Properties predicted by machine learning for known or invented materials

compound; symmetry; system; functional; remark; ionization energy [eV]
cesium manganese gallium fluoride CsMnGaF6; Imma, orthorhombic; (0 1 0)-oriented surface, from the bulk band edges; ML-r2SCAN+U; -; 5.60
Mo2SiO8; C2221; (110) surface, from the bulk band edges; ML-hybrid DFT (HSE06); -; 9.44
Y3ScN6O20; P63/mmc; (0001) surface, from the bulk band edges; ML-hybrid DFT (HSE06); -; 8.83
FePS; P21/c, monoclinic; (0 0 1)-oriented surface, from the bulk band edges; ML-DFT (r2SCAN); -; 5.53
IrSnS; P21/c; (010) surface, from the bulk band edges; ML-DFT (r2SCAN); -; 5.07
SrB4O7; Pnma, orthorhombic; (2 1 0)-oriented surface, from the bulk band edges; ML-DFT (r2SCAN); -; 7.20
calcium gallium molybdenum oxide Ca2GaMoO6; P21/c, monoclinic; (0 0 1)-oriented surface, from the bulk band edges; ML-r2SCAN+U; -; 3.00
BaMn2As2; I4/mmm; (101) surface, from the bulk band edges; ML-hybrid DFT (HSE06); -; 4.53
barium aluminum selenide Ba2Al2Se5; C2/c, monoclinic; (1 1 -1)-oriented surface, from the bulk band edges; ML-hybrid DFT (HSE06); -; 5.52
calcium lanthanum oxide CaLa4O7; P21, monoclinic; (1 0 0)-oriented surface, from the bulk band edges; ML-DFT (r2SCAN); -; 4.39
scandium tantalum oxide ScTaO4; Pnc2, orthorhombic; (0 1 0)-oriented surface, from the bulk band edges; ML-DFT (r2SCAN); -; 8.32
SrSnTeO6; P312; (2-1-12) surface, from the bulk band edges; ML-DFT (r2SCAN); -; 7.61
Ca2MgSi2O7; P21/c, monoclinic; (1 0 0)-oriented surface, from the bulk band edges; ML-hybrid DFT (HSE06); -; 7.14
Y2Hf2Mg2Sc2Te9S3; P-1, triclinic; (2 1 2)-oriented surface, from the bulk band edges; ML-hybrid DFT (HSE06); -; 5.53
ScCuTeO; P21/c, monoclinic; (0 0 1)-oriented surface, from the bulk band edges; ML-DFT (r2SCAN); -; 4.68
BaRaSnGeF8; R3m; (01-15) surface, from the bulk band edges; ML-hybrid DFT (HSE06); -; 6.36
Nb2ZnGeSe11; Imm2; (001) surface, from the bulk band edges; ML-r2SCAN+rVV10; -; 5.22
magnesium aluminum sulfide MgAl2S4; R-3m, rhombohedral; (10-10)-oriented surface, from the bulk band edges; ML-r2SCAN+rVV10; -; 5.91
Ac2Si2O7; C2/m, monoclinic; (0 1 0)-oriented surface, from the bulk band edges; ML-DFT (r2SCAN); -; 4.71
Sr2MnOS3; P21; (11-1) surface, from the bulk band edges; ML-hybrid DFT (HSE06); -; 5.55
lanthanum neodymium zirconium oxide LaNdZr2O7; Imma, orthorhombic; (2 1 1)-oriented surface, from the bulk band edges; ML-hybrid DFT (HSE06); 4f levels left out; 6.37
CuInGeS4; I-4, tetragonal; (1 0 0)-oriented surface, from the bulk band edges; ML-hybrid DFT (HSE06); -; 6.95
intermetallic Cs3RbAu4; Pm-3m, cubic; (1 1 1)-oriented surface, from the bulk band edges; ML-DFT (r2SCAN); -; 3.00
Ce3Ta3NiSn2O17; C2/c, monoclinic; (1 1 -1)-oriented surface, from the bulk band edges; ML-r2SCAN+U; -; 4.95